formula & space group & theory & Abbe number \\
\hline
In$_{2}$V$_{2}$O$_{7}$ & Fd-3m & ML-r2SCAN+U shifted to the HSE06 gap & 11 \\
Ag$_{3}$Ca$_{2}$UO$_{6}$ & C2/m & ML-r2SCAN+U shifted to the HSE06 gap & 19 \\
SrNd$_{2}$CuO$_{5}$ & P4/mbm & ML-r2SCAN shifted to the HSE06 gap & 31 \\
TeVO(PO$_{4}$) & Pnma & ML-r2SCAN+U shifted to the HSE06 gap & 27 \\
Tl$_{5}$H$_{3}$Cl$_{2}$ & C2/m & ML-r2SCAN shifted to the HSE06 gap & 8 \\
Sc$_{2}$(SO$_{4}$)$_{3}$ & R-3 & ML-r2SCAN with independent particles and HSE06's gap & 53 \\
C$_{16}$H$_{22}$SW & P-1 & ML-r2SCAN+rVV10 shifted to the HSE06 gap & 12 \\
CaHoFeTiO$_{6}$ & Pc & ML-r2SCAN+U shifted to the HSE06 gap & 20 \\
Fr2RbF3 & Immm & ML-r2SCAN shifted to the HSE06 gap & 72 \\
Ca$_{5}$Hf$_{3}$Co$_{2}$I$_{6}$O$_{24}$ & R3 & ML-r2SCAN+U shifted to the HSE06 gap & 28 \\
SrSc$_{4}$Si$_{5}$O$_{17}$ & P2$_{1}$/m & ML-r2SCAN shifted to the HSE06 gap & 59 \\
Bi2SF4 & C2/c & ML-r2SCAN shifted to the HSE06 gap & 12 \\
Sm$_{14}$Mn$_{8}$Fe$_{7}$SO$_{45}$ & R-3 & ML-r2SCAN+U shifted to the HSE06 gap & 10 \\
RbK2AgO2 & Pnnm & ML-r2SCAN shifted to the HSE06 gap & 16 \\
CuNiGaF$_{6}$ & P-31c & ML-r2SCAN+U shifted to the HSE06 gap & 16 \\
CaLaTiWO6 & Pc & ML-r2SCAN+U shifted to the HSE06 gap & 8 \\
Mn5Ga4Co6P6O32 & P63 & ML-r2SCAN+U shifted to the HSE06 gap & 46 \\
K3La3ZrS8 & R-3m & ML-r2SCAN+rVV10 shifted to the HSE06 gap & 11 \\
CsAgZnCl4 & P21/m & ML-r2SCAN+rVV10 shifted to the HSE06 gap & 42 \\
Na2CdSi2O6 & Fdd2 & ML-r2SCAN shifted to the HSE06 gap & 54 \\
HgCrSn(PO$_{4}$)$_{3}$ & R-3 & ML-r2SCAN+U shifted to the HSE06 gap & 46 \\
BaGa$_{2}$Ni$_{3}$H$_{4}$F$_{10}$ & P-1 & ML-r2SCAN+U shifted to the HSE06 gap & 59 \\
Tl$_{10}$H$_{4}$Br$_{4}$N$_{2}$O$_{2}$ & C2/c & ML-r2SCAN+rVV10 shifted to the HSE06 gap & 8 \\
Zn$_{2}$MoO$_{4}$(SeO$_{3}$) & P2$_{1}$ & ML-r2SCAN shifted to the HSE06 gap & 32 \\